Machine-learning estimates, not calculations

With ML-estimated r²SCAN+rVV10, we obtain for Fd-3m LaRh2(100) on Pbam Ru5Si3(010) an ideal work of separation of 3.77 J m⁻². Calculations on tetragonal Pt2Si(101) covered by orthorhombic PdSi(011) with ML-estimated r²SCAN+rVV10 yield an ideal work of separation of 2.47 J m⁻². Calculations on tetragonal ZnIn2Se4(100) covered by cubic Nb3Au(100) with ML-estimated r²SCAN+rVV10 (remark: this method failed a lab check: work of separation) yield an ideal work of separation of 2.3 J m⁻². Calculations on hexagonal Cd(0001) covered by hexagonal YSi2(10-10) with ML-estimated r²SCAN+rVV10 yield an ideal work of separation of 0.99 J m⁻².